Estimated by a model fitted to DFT

{"formula": "P63/mmc Cd(10-10) on Pnma FeB(001)", "xc": "surrogate r²SCAN+rVV10", "work of separation (WoS) [J/m²]": 1.97}
{"formula": "hexagonal Ta2AlC (0001)/hexagonal LaZn5 (0001) junction", "xc": "surrogate r²SCAN+rVV10", "work of separation (WoS) [J/m²]": 4.31}